Ga5Zr3 [P31m] | ML-DFT (r2SCAN) | formation energy: -0.62 eV/atom
SiGe (110) contacted by ScPd₃ | ML-r²SCAN with HSE06 band edges (remark: this method failed a lab check) | electron barrier: 0.68 eV
tetragonal WSi₂ (001) contact on cubic CdS (110) | ML-r²SCAN+rVV10 with HSE06 band edges (remark: this method failed a lab check) | electron barrier: 0.11 eV
WMo14Cr [P4/mmm], (213) surface | ML-DFT-PBEsol | surface energy: 3.36 J/m2
Ba₇Sr₄Ca [C2/m] | ML-DFT (r2SCAN) | estimated band gap: 0.00 eV
Pt(001) on Na2O(110) (antifluorite structure) | ML-r²SCAN+rVV10 with HSE06 band edges | electron barrier: 1.25 eV
cubic CdTe (110)/cubic Ba₂MgWO₆ (110) heterojunction, fit 2 | ML-r²SCAN+rVV10 with HSE06 band edges | valence offset (film less substrate): 2.18 eV
a-Si₁₉.₁Mg₉.₉La₅.₃Al₃.₈O₆₁.₈ | ML-DFT (r2SCAN) (remark: a learned potential made the glass) | estimated gap with tail states: 4.36 eV
P63/mmc Ru(10-10) on F-43m ZnSe(100) | ML-r²SCAN+rVV10 (remark: this method failed a lab check) | work of separation: 2.31 J/m²
magnesium in silver at 600 K | ML-DFT (r2SCAN) | free energy of segregation to grain boundaries: -0.14 eV
B3C3N2 [P-6m2] | ML-DFT (r2SCAN) | electronic permittivity by r2SCAN: 6.50
orthorhombic YGe₃ (010) contact on cubic In₂O₃ (110) | ML-r²SCAN+rVV10 with HSE06 band edges (remark: this method failed a lab check) | electron barrier: -0.56 eV